Calculated results with some random noise added

Task: estimate the approximate HSE result for the La_Hf-Vac_O associate in o-hafnium dioxide in Pca2_1.
Answer: transition level above valence band (+1/0) 3.78 eV